Machine-learning estimates, not calculations

crystal, theory, ideal work of separation [J/m²]
Cmc21 Si2N2O(100) on Pnma NdGaO3(110), ML-r2SCAN+rVV10, 2.6
Zn (0001) (P63/mmc) on top of AuSn (10-11) (P63/mmc), ML-r2SCAN+rVV10, 1.4